| formula | method | interface energy per unit area [J m⁻²] |
|---|---|---|
| TiGa<sub>3</sub>/In<sub>2</sub>AsP (001) | ML-r²SCAN | 0.85 |
| Pd<sub>3</sub>Pb/silicon (111) | ML-r²SCAN | -0.66 |
| ScPd<sub>3</sub>/zinc telluride (110) | ML-r²SCAN | 0.43 |
| MgCu2 on AlN(10-10) | ML-r²SCAN | 1.84 |